A machine-learned model estimated all of the following values to approximate the stated functional; they are not calculations or measurements. Some random noise has been added.

We report the ML-estimated DFT-HSE06 binding energy (positive if they attract) (between neutral defects) for a bromine–calcium defect pair (Br_O–Ca_Ti) in antiferrodistortive strontium titanium trioxide as 3.0 eV.
Turning to Hf on Ga's site next to interstitial Zr in zinc-blende GaP (F-43m), the ML-estimated DFT-HSE06 complex binding energy for neutral pair from neutral constituents (positive = bound) amounts to 0.81 eV.
The short answer is that the ML-estimated DFT-HSE06 pairing energy (neutral defects, positive if bound) for a Ta–H defect pair (Ta_Al–H_i) in B3 aluminum arsenide is about 1.5 eV.
Going by ML-estimated DFT-HSE06, the binding energy (positive if they attract) (between neutral defects) for Cl on C's site next to Se on C's site in C (Fd-3m) should be about 0.5 eV.
Here the pairing energy (neutral pair from neutral constituents, > 0 is attractive) for the complex formed by a lithium interstitial and a tungsten interstitial in beta-gallium(III) oxide (C2/m, No. 12) is given by ML-estimated DFT-HSE06 as about -0.1 eV.
Using ML-estimated DFT-HSE06, we find that the binding energy for an adsorbed iron atom directly beside a single zinc atom replacing Mo in 1L MoSe<sub>2</sub> (remark: all defects neutral) is about 3.14 eV.
Method: ML-estimated DFT-HSE06; property: complex binding energy (neutral pair from neutral constituents, energy released on pairing); structure: a P atom occupying a Sc lattice site neighboring Nb in an interstitial position in cubic Sc2O3 (Ia-3); value: about 2.9 eV.
The table lists the ML-estimated DFT-HSE06 pairing energy for neutral pair from neutral constituents (> 0 is attractive) for the sulfur-chlorine pair (S_i–Cl_O) in wurtzite beryllium oxide (P63mc) as 4.1 eV.
In the case of Au on Si's site next to interstitial Nb in α-quartz SiO2 (P3221), the pairing energy (neutral pair from neutral constituents, > 0 is attractive) from ML-estimated DFT-HSE06 is 10.3 eV.
Modelling the H-vacancy pair (H(i)–V(La)) in hexagonal lanthana (P-3m1) with ML-estimated DFT-HSE06, one finds that the binding energy (positive if they attract) (between neutral defects) is 4.37 eV.
Going by ML-estimated DFT-HSE06, the binding energy (positive if they attract) (between neutral defects) for Cd_Ga-P_N in wurtzite GaN (P63mc, no. 186) should be about 1.01 eV.
For Re<sub>B</sub>–V<sub>B</sub> in cubic boron monoarsenide (F-43m, cubic), we find the ML-estimated DFT-HSE06 pairing energy (neutral defects, > 0 is attractive) to be 1.5 eV.
Modelling Vac_B-Li_i in hexagonal BN with ML-estimated DFT-HSE06, one finds that the binding energy (positive if they attract) (between neutral defects) is 6.8 eV.
Our ML-estimated DFT-HSE06 estimate of the pairing energy (isolated neutral defects minus neutral pair, positive if bound) for a defect pair in 1L MoSe<sub>2</sub> with the Si_Mo substitutional defect next to aluminum occupying one Mo site is about 0.98 eV.
The entry for the Br_C-Pd_Si associate in 4H-SiC (P63mc) records the ML-estimated DFT-HSE06 binding energy of the complex (neutral pair from neutral constituents, > 0 is attractive) as 4.3 eV.
Q: What is the ML-estimated DFT-HSE06 binding energy (cost of moving the two defects far apart, all species neutral) for an added niobium atom on top of the layer and one zinc atom adsorbed on the sheet in adjacent positions in the 1L WS<sub>2</sub> lattice? A: 1.3 eV.
